At the ML-r²SCAN level, a (0001)-oriented Y2PaS surface (P6_3/mmc, No. 194) shows a surface energy of 1.1 J/m2. At the ML-r²SCAN level, Ca2Ag4Al5 (Fmmm) shows an enthalpy of formation of -0.2 eV/atom. At the ML-r²SCAN level, the interface between largely disordered LaTc and a-HfSiO4, interfacial oxygen 4.5 nm⁻² (remark: a learned potential made the glass; this method failed a lab check) shows an effective work function (EWF) of 3.6 eV. According to ML-r²SCAN, TmMn12 (I-4m2, No. 119) has an enthalpy of formation of 0.0 eV/atom. At the ML-r2SCAN+rVV10 level, Y7Ni2Te2 (Imm2) shows a G-modulus of 33 GPa. At the ML-r2SCAN+rVV10 level, Au3AsTeSe (P2_1/m, No. 11) shows an enthalpy of formation of 0.0 eV/atom. According to ML-r2SCAN+rVV10, P42/mnm MgTa2O6(100) on P-3m1 Ni2In3(0001) (remark: this method failed a lab check) has an ideal work of separation (W_sep) of 0.6 J/m2. At the ML-r2SCAN with HSE06 band edges level, a Pd_Na center in Na2PdO2 (Immm, No. 71) (in the growth that favours it most) (remark: further charges may be stable) shows a defect formation energy with E_F halfway between the VBM and CBM of 1.2 eV. At the ML-r2SCAN with HSE06's shift level, amorphous Sb34Ge47S19 (remark: a learned potential made the glass; this method failed a lab check) shows a predicted optical band gap E_g from the Tauc plot of 0.3 eV. At the ML-r²SCAN level, a Va_Ni⁰ center in TaNi3 (Pm-3m, No. 221) (Ni-rich) shows a formation energy E_f of 1.3 eV. According to ML-r²SCAN, Rh in Cu at 650 K has a ΔG_seg at grain boundaries of -0.1 eV. According to ML-r2SCAN+rVV10, the Mo-ended molybdenum monocarbide (0001)/rhodium(111) interface (remark: this method failed a lab check) has a separation work of 5.7 J/m2. At the ML-r²SCAN level, a (001)-oriented Sc6MnSi8Ru5 surface (Pmm2, No. 25) shows a surface energy of 1.8 J/m2. At the ML-r2SCAN with HSE06 band edges level, YRh2 on Ga2AsP(001) (remark: this method failed a lab check) shows an n-type Schottky barrier of 0.8 eV. At the ML-r2SCAN+rVV10 level, TlSbF6 (C2/c, No. 15) shows an enthalpy of formation of -2.5 eV/atom. At the ML-r2SCAN+rVV10 with HSE06 band edges level, the Fm-3m lead telluride (100)/F-43m ZrCoBi(100) interface shows a ΔE_v (PbTe relative to ZrCoBi) of -0.2 eV. According to ML-r2SCAN+rVV10, the Ag2IF(H2O) homobilayer (remark: this method failed a lab check) has a work of adhesion (W_ad) of 0.57 J/m2. At the ML-DD-RSH-CAM level, a Cl_O center in C16H12K2O6 (P2_1/c, No. 14) (remark: further charges may be stable) shows an E(+1/0) - E_VBM of 3.8 eV. At the ML-r²SCAN level, LaS on diamond(001) shows an interfacial energy of 4.3 J/m2. At the ML-r²SCAN level, Mg8InCu2 (P3m1, No. 156) shows an enthalpy of formation of 0.0 eV/atom. At the ML-r²SCAN level, the amorphous SiO2/HfO2 interface modified by an oxide layer of 75 at.% Ta and 25 at.% Mg on a cation basis (remark: a learned potential made the glass; this method failed a lab check; the HfO2 is largely crystalline) shows a ΔV_T of -0.16 V. At the ML-HSE level, a Li_Be center in ZnBe3Te4 (P-43m, No. 215) (remark: further charges may be stable) shows an E(0/−1) - E_VBM of 0.1 eV. According to an ML model of a dielectric-dependent hybrid + SOC, the NaNb0.75Sb0.25O3/calcium hafnate interface, coherently strained to (001)-oriented PrScO3 (remark: this method failed a lab check) has a ΔE_v (NaNb0.75Sb0.25O3 relative to CaHfO3) of 0.4 eV. According to ML-r2SCAN+rVV10, Fm-3m platinum(100) on Imma BaAg2(011) (remark: this method failed a lab check) has an ideal work of separation (W_sep) of 2.7 J/m2.